Surrogate-model predictions

film of Be (0001) on PbO (001) by ML-r2SCAN+rVV10 (remark: this method failed a lab check: a work of adhesion's change between two substrates) → interfacial work of separation 0.41 J m⁻²
Ti (0001)/AlInAs2 (100) [zincblende (110)] interface by ML-r2SCAN+rVV10 (remark: this method failed a lab check: work of separation) → interfacial work of separation 2.61 J m⁻²
NbIr3 (100)/CuAu3 (100) interface by ML-r2SCAN+rVV10 → interfacial work of separation 5.06 J m⁻²
I4/mcm V5Si3(100) on Cmcm CaTi2O4(001) by ML-r2SCAN+rVV10 → interfacial work of separation 2.45 J m⁻²
TiNiSn (100)/ZnGa2O4 (100) interface by ML-r2SCAN+rVV10 → interfacial work of separation 2.83 J m⁻²
cubic NbN (100)/ScPtSb (100) interface by ML-r2SCAN+rVV10 (remark: this method failed a lab check: work of separation) → interfacial work of separation 1.64 J m⁻²
Al (100)/BaPdS2 (110) interface by ML-r2SCAN+rVV10 (remark: this method failed a lab check: work of separation) → interfacial work of separation 0.65 J m⁻²
film of Ca (001) on Nb-ended Nb2AlC (0001) by ML-r2SCAN+rVV10 (remark: this method has passed no lab check, and failed one on pairs that react) → interfacial work of separation 2.23 J m⁻²
CaPtO3 (010)/Sr2Nb2O7 (010) interface by ML-r2SCAN+rVV10 → interfacial work of separation 2.05 J m⁻²
BaSnO3 (100)/Sb2Se3 (101) interface by ML-r2SCAN+rVV10 → interfacial work of separation 0.59 J m⁻²
SrMg (110)/MnO2 (110) interface by ML-r2SCAN+rVV10 (remark: this method failed a lab check: work of separation) → interfacial work of separation 3.11 J m⁻²
PdCu3 (110)/Er (10-11) interface by ML-r2SCAN+rVV10 → interfacial work of separation 3.71 J m⁻²
film of Li (110) on SnO2 (100) by ML-r2SCAN+rVV10 (remark: this method failed a lab check: a work of adhesion's change between two substrates) → interfacial work of separation 2.99 J m⁻²
film of Be (0001) on O-ended PtCoO2 (01−11) by ML-r2SCAN+rVV10 (remark: this method has passed no lab check, and failed one on pairs that react) → interfacial work of separation 3.43 J m⁻²
hexagonal CdS (10-10)/RuSb2 (101) interface by ML-r2SCAN+rVV10 → interfacial work of separation 1.01 J m⁻²
P213 PdGa(111) on R3m ZrCl2(0001) by ML-r2SCAN+rVV10 (remark: this method failed a lab check: work of separation) → interfacial work of separation 0.39 J m⁻²